Compound; Space group; Case; Theory; Remark; Result
melt-quenched amorphous Nb–Ba–O (21.2 at.% Nb, 13 at.% Ba and 65.9 at.% O); -; -; ML-r²SCAN with HSE06's shift; "a learned potential made the glass; this method failed a lab check"; estimated Tauc optical gap 4.67 eV
MoSTe; P4/nmm; at 300 K; ML-r²SCAN+rVV10; -; isotopically pure κ_ph 21.6 W/(m·K)
Bi2Ga2Hf2Ca3Sr3; P2/m; -; ML-DFT (r2SCAN); -; estimated E_g 0.00 eV
Sr2ZnSb7W7; Pm-3m; -; ML-DFT (r2SCAN); -; estimated E_g 0.00 eV
Hf8H20N14Ni; P-1; -; ML-r²SCAN+rVV10; -; effective mass of a hole (m*_h) 2.82 m₀
V4CaNa2O12; P4/nbm; -; ML-hybrid DFT (HSE06); -; high-frequency relative permittivity 3.24
In3NaSe5; C2/m; -; ML-DFT (r2SCAN); -; high-frequency relative permittivity 7.66
two-layer CuSiTe3; -; -; ML-r²SCAN+rVV10; this method failed a lab check; work of adhesion 0.310 J m⁻²
yttrium monoselenide; P-3m1; -; ML-r²SCAN+rVV10; -; direction-averaged coefficient of linear thermal expansion (CLTE) at 300 K 11.7 ppm/K
Al2Ag7; P-3m1; neutral point defect V(Al), Al-rich; ML-DFT (r2SCAN); -; formation energy 0.84 eV
melt-quenched amorphous AsSbTeSe (atomic ratio As:Sb:Te:Se = 44:8:34:14); -; -; ML-r²SCAN+rVV10; a learned potential made the glass; Young's modulus 20.0 GPa
NpGaIn2Cl6; I4/mmm; -; ML-r²SCAN+rVV10; -; heat of formation -1.52 eV/atom
ScY2N3; P-3m1; point defect C(i); an ML model of the study of a defect (r²SCAN, against HSE06's band edges); further charges may be stable; ΔE_f of the defect at midgap under optimal growth conditions for its formation 3.18 eV
AlIn3Sb4; I-42m; -; ML-r²SCAN+rVV10; -; κ_L (avg., isotopically pure, 300 K, r2SCAN-BTE) 11.8 W/(m·K)
Al2BaK6Te6O19(11-20) surface; R-3c; -; ML-DFT (r2SCAN); -; IP 4.81 eV
ErSb contact to 6H-SiC(0001); -; -; ML-DFT (r2SCAN); -; interface energy E_int 1.76 J m⁻²